Surrogate-model predictions

estimated HSE06 gives S on As's site next to interstitial Fe in cubic BAs in F-43m an E<sub>bind</sub> (S<sub>As</sub><sup>+1</sup> + Fe<sub>i</sub><sup>0</sup> + e⁻ ⇌ (S<sub>As</sub>-Fe<sub>i</sub>)<sup>0</sup>, > 0 is attractive) of 0.66 eV. estimated HSE06 predicts that Ga on Zn's site next to La on Zn's site in InGaZnO4 in P2/m (an ordered alloy) has an E<sub>bind</sub> (Fermi energy at the valence band edge, > 0 is attractive) of -0.26 eV. surrogate HSE06 predicts that O<sub>i</sub>–Mn<sub>Ga</sub> in α-GaN has an E<sub>bind</sub> (Mn<sub>Ga</sub><sup>-1</sup> + O<sub>i</sub><sup>0</sup> ⇌ (Mn<sub>Ga</sub>-O<sub>i</sub>)<sup>-1</sup>, > 0 is attractive) of 0.44 eV. ML-estimated HSE06 predicts that Li<sub>i</sub>–I<sub>O</sub> in wurtzite ZnO has an E<sub>bind</sub> (I<sub>O</sub><sup>+1</sup> + Li<sub>i</sub><sup>+1</sup> ⇌ (I<sub>O</sub>-Li<sub>i</sub>)<sup>+2</sup>, > 0 is attractive) of -0.27 eV. ML-predicted HSE06 gives Mn<sub>i</sub>–F<sub>i</sub> in zinc-blende GaSb an E<sub>bind</sub> (neutral defects, > 0 is attractive) of 1.01 eV. surrogate HSE06 gives Sc<sub>C</sub>–Cl<sub>C</sub> in 4H-SiC an E<sub>bind</sub> (Cl<sub>C</sub><sup>+3</sup> + Sc<sub>C</sub><sup>+1</sup> ⇌ (Cl<sub>C</sub>-Sc<sub>C</sub>)<sup>+4</sup>, > 0 is attractive) of -0.33 eV. estimated HSE06 gives Ni<sub>i</sub>–Nb<sub>Be</sub> in wurtzite BeO in P6<sub>3</sub>mc, no. 186 an E<sub>bind</sub> (Nb<sub>Be</sub><sup>-1</sup> + Ni<sub>i</sub><sup>-2</sup> ⇌ (Nb<sub>Be</sub>-Ni<sub>i</sub>)<sup>-3</sup>, > 0 is attractive) of 1.53 eV. ML-estimated HSE06 gives K<sub>i</sub>–C<sub>O</sub> in monoclinic ZrO<sub>2</sub> in P2<sub>1</sub>/c, no. 14 an E<sub>bind</sub> (C<sub>O</sub><sup>+4</sup> + K<sub>i</sub><sup>+1</sup> ⇌ (C<sub>O</sub>-K<sub>i</sub>)<sup>+5</sup>, > 0 is attractive) of -0.23 eV. surrogate HSE06 predicts that Mn<sub>La</sub>–Fe<sub>La</sub> in hexagonal La<sub>2</sub>O<sub>3</sub> in P-3m1, no. 164 has an E<sub>bind</sub> (Fe<sub>La</sub><sup>0</sup> + Mn<sub>La</sub><sup>+1</sup> ⇌ (Fe<sub>La</sub>-Mn<sub>La</sub>)<sup>+1</sup>, > 0 is attractive) of 0.33 eV. ML-HSE06 predicts that Te<sub>O</sub>–Sc<sub>Ge</sub> in quartz-type GeO<sub>2</sub> has an E<sub>bind</sub> (Sc<sub>Ge</sub><sup>-1</sup> + Te<sub>O</sub><sup>+1</sup> ⇌ (Sc<sub>Ge</sub>-Te<sub>O</sub>)<sup>0</sup>, > 0 is attractive) of 1.79 eV. ML-HSE06 gives Ni<sub>i</sub>–F<sub>i</sub> in c-In<sub>2</sub>O<sub>3</sub> an E<sub>bind</sub> (F<sub>i</sub><sup>-1</sup> + Ni<sub>i</sub><sup>+2</sup> ⇌ (F<sub>i</sub>-Ni<sub>i</sub>)<sup>+1</sup>, > 0 is attractive) of 0.99 eV. ML-predicted HSE06 gives Ba<sub>Y</sub>–Ag<sub>Y</sub> in C-type Y<sub>2</sub>O<sub>3</sub> an E<sub>bind</sub> (Ag<sub>Y</sub><sup>0</sup> + Ba<sub>Y</sub><sup>0</sup> ⇌ (Ag<sub>Y</sub>-Ba<sub>Y</sub>)<sup>0</sup>, > 0 is attractive) of 1.05 eV. surrogate HSE06 predicts that Cr<sub>i</sub>–Co<sub>i</sub> in c-Si has an E<sub>bind</sub> (Co<sub>i</sub><sup>0</sup> + Cr<sub>i</sub><sup>+1</sup> ⇌ (Co<sub>i</sub>-Cr<sub>i</sub>)<sup>+1</sup>, > 0 is attractive) of 0.58 eV. surrogate HSE06 gives Te<sub>Ge</sub>–In<sub>Ge</sub> in alpha-Ge an E<sub>bind</sub> (neutral defects, > 0 is attractive) of 1.63 eV. estimated HSE06 predicts that Be<sub>i</sub>–W<sub>Al</sub> in wurtzite AlN has an E<sub>bind</sub> (Fermi energy at the conduction band edge, > 0 is attractive) of 1.52 eV. surrogate HSE06 predicts that F<sub>i</sub>–In<sub>W</sub> in 2H-WSe<sub>2</sub> has an E<sub>bind</sub> (In<sub>W</sub><sup>0</sup> + F<sub>i</sub><sup>-1</sup> + h⁺ ⇌ (In<sub>W</sub>-F<sub>i</sub>)<sup>0</sup>, > 0 is attractive) of 0.31 eV. ML-predicted HSE06 gives Sc<sub>Si</sub>–I<sub>O</sub> in hafnon (HfSiO<sub>4</sub>) an E<sub>bind</sub> (I<sub>O</sub><sup>+1</sup> + Sc<sub>Si</sub><sup>0</sup> ⇌ (I<sub>O</sub>-Sc<sub>Si</sub>)<sup>+1</sup>, > 0 is attractive) of 1.71 eV. estimated HSE06 gives Se<sub>O</sub>–P<sub>Ti</sub> in anatase TiO<sub>2</sub> in I4<sub>1</sub>/amd, no. 141 an E<sub>bind</sub> (P<sub>Ti</sub><sup>+1</sup> + Se<sub>O</sub><sup>+2</sup> ⇌ (P<sub>Ti</sub>-Se<sub>O</sub>)<sup>+3</sup>, > 0 is attractive) of 0.69 eV. estimated HSE06 gives Se on S's site next to interstitial Co in 2H-WS2 in P63/mmc an E<sub>bind</sub> (Se<sub>S</sub><sup>0</sup> + Co<sub>i</sub><sup>+1</sup> ⇌ (Se<sub>S</sub>-Co<sub>i</sub>)<sup>+1</sup>, > 0 is attractive) of -0.08 eV. ML-HSE06 gives Cl on O's site next to Hf on Al's site in θ-Al2O3 in C2/m an E<sub>bind</sub> (Cl<sub>O</sub><sup>-1</sup> + Hf<sub>Al</sub><sup>-1</sup> ⇌ (Cl<sub>O</sub>-Hf<sub>Al</sub>)<sup>-2</sup>, > 0 is attractive) of 0.83 eV. estimated HSE06 predicts that C on Sn's site next to Ga on Sn's site in rutile SnO2 in P42/mnm has an E<sub>bind</sub> (C<sub>Sn</sub><sup>+1</sup> + Ga<sub>Sn</sub><sup>+1</sup> ⇌ (C<sub>Sn</sub>-Ga<sub>Sn</sub>)<sup>+2</sup>, > 0 is attractive) of 0.81 eV. ML-predicted HSE06 gives Se<sub>S</sub>–P<sub>S</sub> in 2H-MoS<sub>2</sub> an E<sub>bind</sub> (P<sub>S</sub><sup>-1</sup> + Se<sub>S</sub><sup>0</sup> ⇌ (P<sub>S</sub>-Se<sub>S</sub>)<sup>-1</sup>, > 0 is attractive) of -0.04 eV. ML-predicted HSE06 gives Fe<sub>Al</sub>–C<sub>O</sub> in rhombohedral LaAlO<sub>3</sub> in R-3c, no. 167 an E<sub>bind</sub> (C<sub>O</sub><sup>+4</sup> + Fe<sub>Al</sub><sup>0</sup> ⇌ (C<sub>O</sub>-Fe<sub>Al</sub>)<sup>+4</sup>, > 0 is attractive) of 0.69 eV. estimated HSE06 predicts that Sr<sub>Mg</sub>–Cl<sub>O</sub> in rock-salt MgO has an E<sub>bind</sub> (Cl<sub>O</sub><sup>+1</sup> + Sr<sub>Mg</sub><sup>0</sup> ⇌ (Cl<sub>O</sub>-Sr<sub>Mg</sub>)<sup>+1</sup>, > 0 is attractive) of 0.11 eV. surrogate HSE06 predicts that Na<sub>i</sub>–Li<sub>Zn</sub> in sphalerite ZnSe has an E<sub>bind</sub> (neutral defects, > 0 is attractive) of 3 eV. surrogate HSE06 predicts that Ge on Si's site next to K on Si's site in beta-Si3N4 in P63/m has an E<sub>bind</sub> (Ge<sub>Si</sub><sup>0</sup> + K<sub>Si</sub><sup>-2</sup> ⇌ (Ge<sub>Si</sub>-K<sub>Si</sub>)<sup>-2</sup>, > 0 is attractive) of 0.15 eV. estimated HSE06 predicts that Y<sub>Si</sub>–P<sub>Si</sub> in α-quartz SiO<sub>2</sub> in P3<sub>2</sub>21, no. 154 has an E<sub>bind</sub> (P<sub>Si</sub><sup>-1</sup> + Y<sub>Si</sub><sup>-1</sup> ⇌ (P<sub>Si</sub>-Y<sub>Si</sub>)<sup>-2</sup>, > 0 is attractive) of 0.35 eV. ML-estimated HSE06 predicts that Ta<sub>Hf</sub>–C<sub>Hf</sub> in monoclinic HfO<sub>2</sub> has an E<sub>bind</sub> (C<sub>Hf</sub><sup>+3</sup> + Ta<sub>Hf</sub><sup>+1</sup> ⇌ (C<sub>Hf</sub>-Ta<sub>Hf</sub>)<sup>+4</sup>, > 0 is attractive) of -0.14 eV. ML-HSE06 predicts that an interstitial vanadium atom neighboring a substitutional Mn impurity at the Al site in zinc-blende AlAs has an E<sub>bind</sub> (neutral defects, > 0 is attractive) of 1.8 eV. surrogate HSE06 gives C<sub>i</sub>–Ca<sub>C</sub> in cubic diamond (C) an E<sub>bind</sub> (neutral defects, > 0 is attractive) of 4.7 eV. ML-HSE06 gives Mg on Cu's site next to Sn on Cu's site in Cu2O in Pn-3m an E<sub>bind</sub> (Fermi energy at the valence band edge, > 0 is attractive) of -0.27 eV. ML-HSE06 predicts that O<sub>i</sub>–Sr<sub>In</sub> in zinc-blende InP in F-43m, no. 216 has an E<sub>bind</sub> (Fermi energy at the valence band edge, > 0 is attractive) of 0.55 eV.